Approximate values: calculated results with some random noise added.

Using approximate hybrid DFT (HSE06), we find that the complex binding energy for n-type limit, EF = Ec (positive if bound) for the O_{N}–Si_{N} complex in β-trisilicon tetranitride (remark: some electrons of O_N–Si_N(-4) may be the host's own; O_N–Si_N(-4) may not be converged; the host may rearrange around O_N(-3); some electrons of O_N(-3) may be the host's own) is 0.2 eV.
Checked the approximate DFT (r2SCAN) migration barrier in all three dimensions for He migration by the interstitial mechanism in Al (Fm-3m, fcc) and got about 0.1 eV.
For the segregation energy E_seg from the GaAs interior of interstitial H at the Al0.25Ga0.75As/GaAs(001) interface (1.56×10¹⁴ per cm²), approximate hybrid DFT (HSE06) yields -0.01 eV.
Question: For the HfS3/Bi2Te2S vdW heterojunction (remark: this method failed a lab check: barrier for holes), what is the VBO (Bi2Te2S relative to HfS3) in approximate r2SCAN+rVV10 with HSE06 band edges? Answer: about 1.09 eV.
